ML-r2SCAN+rVV10 predicts that the (112) surface of Y2Sn3Bi3 (Pmmm) has a vacuum work function of 4.0 eV.
ML-r2SCAN+rVV10 predicts that TaO3(041) surface (Cmcm) has a vacuum work function of 7.1 eV.